Estimates for ideal, clean interfaces

When a film of ThN(100) on InTe(111) is calculated with surrogate r2SCAN+rVV10, the interfacial work of separation is 1.71 J/m^2. When Im-3m Na(111) on Fd-3m MgAl2O4(111) is calculated with surrogate r2SCAN+rVV10 (remark: this method failed a lab check: work of separation), the interfacial work of separation is 2.06 J/m^2. We ran surrogate r2SCAN+rVV10 on P63/mmc Ru(10-11) on Pnma BaI2(100) (remark: this method failed a lab check: work of separation) and found that its interfacial work of separation is 0.93 J/m^2. When a film of LiI(111) on LiRhO2(0001) is calculated with surrogate r2SCAN+rVV10, the interfacial work of separation is 0.93 J/m^2. When a film of Cu(110) on ZrAl3(101) is calculated with surrogate r2SCAN+rVV10, the interfacial work of separation is 3.42 J/m^2. We ran surrogate r2SCAN+rVV10 on a film of FePd(001) on LiPd(10-10) and found that its interfacial work of separation is 3.52 J/m^2. When a film of Lu2Ti2O7(100) on BeO(11-20) is calculated with surrogate r2SCAN+rVV10, the interfacial work of separation is 0.97 J/m^2. We ran surrogate r2SCAN+rVV10 on F-43m CdSe(110) on Fm-3m PbS(100) and found that its interfacial work of separation is 0.53 J/m^2. We ran surrogate r2SCAN+rVV10 on a film of TiTc(110) on Si2N2O(110) (remark: this method failed a lab check: work of separation) and found that its interfacial work of separation is 2.41 J/m^2. We ran surrogate r2SCAN+rVV10 on Al3Sc(111) on Y2Si2O7(111) (thortveitite structure) (remark: this method failed a lab check: a work of adhesion's change between two substrates) and found that its interfacial work of separation is 0.98 J/m^2. When a film of Cu2SnTe3(010) on B6P(10-11) is calculated with surrogate r2SCAN+rVV10 (remark: this method failed a lab check: work of separation), the interfacial work of separation is 1.58 J/m^2. We ran surrogate r2SCAN+rVV10 on P63/mmc ZrNi3(10-10) on I-42d ZnCN2(100) (remark: this method failed a lab check: work of separation) and found that its interfacial work of separation is 1.72 J/m^2. We ran surrogate r2SCAN+rVV10 on a film of Ir(100) on Bi2O3(010) (remark: this method failed a lab check: work of separation) and found that its interfacial work of separation is 1.28 J/m^2. We ran surrogate r2SCAN+rVV10 on a film of V3B4(001) on body-centered cubic W(110) and found that its interfacial work of separation is 5.2 J/m^2. When a film of Au(110) on rhombohedral BaTiO3(11-20) is calculated with surrogate r2SCAN+rVV10 (remark: this method failed a lab check: work of separation), the interfacial work of separation is 0.9 J/m^2. When a film of Nb4AlC3(0001) on hexagonal GaN(0001)A is calculated with surrogate r2SCAN+rVV10 (remark: this method failed a lab check: work of separation), the interfacial work of separation is 4.31 J/m^2. We ran surrogate r2SCAN+rVV10 on a film of ScSe(100) on CuInTe2(103) (remark: this method failed a lab check: work of separation) and found that its interfacial work of separation is 0.89 J/m^2. We ran surrogate r2SCAN+rVV10 on a film of Li(110) on TiRu(100) and found that its interfacial work of separation is 2.64 J/m^2. We ran surrogate r2SCAN+rVV10 on P3221 SiO2(01-11) on P212121 Ag2GeO3(001) and found that its interfacial work of separation is 2.41 J/m^2. We ran surrogate r2SCAN+rVV10 on I4/mmm TaNi2(110) on P-3m1 Pr2O2S(0001) (remark: this method failed a lab check: work of separation) and found that its interfacial work of separation is 1.76 J/m^2. When P-6m2 LiPd(10-10) on P6/mmm CoSn(10-10) is calculated with surrogate r2SCAN+rVV10, the interfacial work of separation is 2.95 J/m^2. We ran surrogate r2SCAN+rVV10 on P21/c Co2Al9(011) on Pm-3m FeCo(110) and found that its interfacial work of separation is 3.67 J/m^2. We ran surrogate r2SCAN+rVV10 on a film of Rh(111) on Ge4As2Te7(0001) (remark: this method failed a lab check: work of separation) and found that its interfacial work of separation is 1.95 J/m^2. When a film of WN(0001) on BaNbO3(100) is calculated with surrogate r2SCAN+rVV10, the interfacial work of separation is 3.27 J/m^2. We ran surrogate r2SCAN+rVV10 on P63/mmc Co(10-10) on R-3m Pt3Te4(0001) and found that its interfacial work of separation is 1.67 J/m^2. We ran surrogate r2SCAN+rVV10 on Im-3m Cs(110) on R-3m Sb(0001) and found that its interfacial work of separation is 0.54 J/m^2. When a film of Rb2PbCl6(110) on CaNb2O6(010) is calculated with surrogate r2SCAN+rVV10, the interfacial work of separation is 0.32 J/m^2. We ran surrogate r2SCAN+rVV10 on a film of ScSi(010) on RuB2(001) and found that its interfacial work of separation is 3.63 J/m^2. When I4/mcm Ir3Si(001) on P63/mmc Ta3AlC2(0001) is calculated with surrogate r2SCAN+rVV10, the interfacial work of separation is 6.77 J/m^2. When a film of YGe3(010) on Li2PdO2(001) is calculated with surrogate r2SCAN+rVV10 (remark: this method failed a lab check: work of separation), the interfacial work of separation is 2.27 J/m^2. When a film of NbRu(111) on Ga(001) is calculated with surrogate r2SCAN+rVV10, the interfacial work of separation is 3.95 J/m^2. We ran surrogate r2SCAN+rVV10 on a film of Ti2AlN(0001) on NbGe2(10-11) and found that its interfacial work of separation is 4.01 J/m^2.